Properties predicted by machine learning for known or invented materials:

ML-HSE06+D3 predicts that monoclinic CdSnSbAs (space group No. 9) has an estimated Eg of 0.24 eV. ML-r2SCAN+U and HSE06 predicts that tetragonal CaAu2O4 (space group No. 141) has an electronic dielectric constant of 4.61. ML-HSE06 gives a monoclinic ZrO2(110) slab (space group No. 12) (from the bulk band edges) an ionization energy of 8.02 eV. ML-r2SCAN predicts that rhombohedral HfTa4C3 (space group No. 166) has a formation energy of -0.77 eV per atom. ML-r2SCAN with hybrid band edges gives the AlGaAs2/amorphous Zr0.7P0.3O1.31N0.56 interface (remark: a learned potential made the glass; this method failed a lab check) a CBO (barrier for electrons) of 0.68 eV. ML-r2SCAN with HSE06 band edges predicts that N on O's site in Ca4Hf3SnO12 (space group P-1) (remark: further charges may be stable) has an ε(-/0) − Ev of 2.32 eV. ML-r2SCAN gives tetragonal SrO2 (space group No. 87) a G-modulus of 35.9 GPa. ML-HSE06 predicts that triclinic Gd8Al7AsO24 (space group No. 2) has an estimated Eg of 4.51 eV. ML-r2SCAN+rVV10 gives CH4LiO3P (space group P21/c) an average electron effective mass of 0.72 m_e. ML-r2SCAN gives a monoclinic Ba2Sc2O5(100) slab (space group No. 12) an ionization energy of 4.07 eV. ML-HSE06 on a learned potential's paths gives chromium interstitial migration in monoclinic C5H6ClCrNO3 (space group No. 9) (ion charge: 1, path: the easiest) a migration energy barrier of 1.41 eV. ML-r2SCAN predicts that amorphous SiO2/HfO2 with an oxide layer of 50% Lu and 50% Na (remark: a learned potential made the glass; this method failed a lab check; the HfO2 is largely crystalline) has a ΔVt of -1.020 V. ML-r2SCAN+rVV10 with HSE06 band edges gives the N_P defect in orthorhombic P (space group No. 64) (in the growth that favours it most) (remark: further charges may be stable) a formation energy (EF = Eg/2) of 1.72 eV. ML-PBEsol predicts that monoclinic Sc6Mg6ReIn11Sn12 (space group No. 6) has an incompressibility of 59 GPa. ML-HSE06 predicts that amorphous Al66Sb34 oxide (remark: a learned potential made the glass) has an estimated Eg (with band tails) of 4.22 eV. ML-r2SCAN predicts that cubic Gd(OH)3 (space group No. 219) (temperature: 300) has a r2SCAN-BTE orientationally averaged lattice thermal conductivity at room temperature in the isotopically pure limit of 6.6 W m-1 K-1.